Surrogate-model predictions

When the sulfur-potassium pair (S_Si–K_i) in 3C-SiC [F-43m, #216] is calculated with ML-DFT-HSE06, the binding energy (positive if they attract) (S_Si(0) + K_i(+1) + e⁻ → S_Si–K_i(0)) is 0.68 eV.